Estimated by a model fitted to DFT

## film of LiGa(100) on Tc(0001)
surrogate r²SCAN+rVV10 results
work of separation W_sep: 2.77 J/m²

## film of CuAl2(110) on Ni(111)
surrogate r²SCAN+rVV10 results
work of separation W_sep: 4.21 J/m²

## film of LaRu2(100) on BaO(100)
surrogate r²SCAN+rVV10 results
remark: this method failed a lab check: work of separation
work of separation W_sep: 1.76 J/m²

## P6/mmm VB2(10-12) on Cmcm HfGe2(010)
surrogate r²SCAN+rVV10 results
work of separation W_sep: 3.43 J/m²